# A fitted model's guesses for materials that may not exist

Calculations on ordered Cs₀.₅Rb₀.₅MnTe [Cm] with ML-r2SCAN+rVV10 shifted to the HSE06 gap yield a refractive index at 589 nm of 2.5.

Calculations on C₃H₆KO₇P [P2₁2₁2₁] with ML-r2SCAN shifted to the HSE06 gap yield a refractive index at 589 nm of 1.5.

Calculations on ordered Sr₀.₅Ca₀.₅F₂ [I4/mcm] with ML-r2SCAN+U shifted to the HSE06 gap yield a refractive index at 589 nm of 1.5.

With ML-r2SCAN+rVV10 shifted to the HSE06 gap, we obtain for C₉H₆OS [Pc] a refractive index at 589 nm of 2.0.

Calculations on NbLa₂CaO₆ [R3̄] with ML-r2SCAN shifted to the HSE06 gap yield a refractive index at 589 nm of 2.1.

Calculations on Cs6TlF12 [R-3] with ML-r2SCAN shifted to the HSE06 gap yield a refractive index at 589 nm of 1.5.

Calculations on Cd2AgSbO6 [P21/m] with ML-r2SCAN shifted to the HSE06 gap yield a refractive index at 589 nm of 3.2.

Calculations on Fr₂BiCl₅O₂₀ [P1̄] with ML-r2SCAN shifted to the HSE06 gap yield a refractive index at 589 nm of 1.7.

With ML-r2SCAN shifted to the HSE06 gap, we obtain for AlGaBeGeN₄ [I4̄] a refractive index at 589 nm of 2.2.

Calculations on Ca₂SrN₂ [Pbcn] with ML-r2SCAN+U shifted to the HSE06 gap yield a refractive index at 589 nm of 2.5.

Calculations on HfLiRbSe₃ [Cmcm] with ML-r2SCAN+rVV10 shifted to the HSE06 gap yield a refractive index at 589 nm of 2.9.

Calculations on CoLiK₂F₆ [Cmmm] with ML-r2SCAN+U shifted to the HSE06 gap yield a refractive index at 589 nm of 1.5.

Calculations on Y3AlSnS7 [P63] with ML-r2SCAN shifted to the HSE06 gap yield a refractive index at 589 nm of 2.8.

With ML-r2SCAN shifted to the HSE06 gap, we obtain for Na3Tl(VO4)2 [C2/m] a refractive index at 589 nm of 2.0.

With ML-r2SCAN+rVV10 shifted to the HSE06 gap, we obtain for ZnSb2Se4 [C2/m] a refractive index at 589 nm of 4.5.

With ML-r2SCAN+rVV10 shifted to the HSE06 gap, we obtain for Si15H15FZr4O4 [P-1] a refractive index at 589 nm of 3.0.